Neural-network predictions for possibly hypothetical materials (not first-principles results)

With ML-HSE06+SOC, we obtain for the interface of In$_{0.25}$Al$_{0.625}$Ga$_{0.125}$As$_{0.625}$P$_{0.375}$ with In$_{0.0625}$Ga$_{0.9375}$P$_{0.6875}$Sb$_{0.3125}$ on a (001) GaAs substrate (remark: this method failed a lab check) a hole barrier from the first layer into the second of -0.66 eV. With ML-HSE06+SOC, we obtain for the interface of Al$_x$Ga$_{1-x}$As (x = 0.25) with Hg$_{0.1875}$Mg$_{0.8125}$S$_{0.6875}$Se$_{0.3125}$ on a (110) GaAs substrate (remark: this method failed a lab check) a hole barrier from the first layer into the second of 1.55 eV. With ML-HSE06+SOC, we obtain for the interface of In$_{0.5}$Ga$_{0.5}$As$_{0.4375}$Sb$_{0.5625}$ with GaSb on a (001) InAs substrate (remark: this method failed a lab check) a hole barrier from the first layer into the second of -0.18 eV. Calculations on the interface of GaAs with Al$_{0.1875}$Ga$_{0.8125}$P$_{0.875}$Sb$_{0.125}$ on a (001) In$_{0.3125}$Al$_{0.6875}$P substrate with ML-HSE06+SOC (remark: this method failed a lab check) yield a hole barrier from the first layer into the second of 0.27 eV.